Predictions of a model fitted to DFT.

compound, functional, remark, mass density ρm [g/cm3]
non-crystalline 73.6Ga2O3-8.2In2O3-10.9ZnO-7.3SnO2 (mol%), ML-r2SCAN+rVV10, a learned potential made the glass, 5.51